# Neural-network predictions

[ML-r²SCAN] iron monophosphide (21-30) (P6_3/mmc): WF = 5.02 eV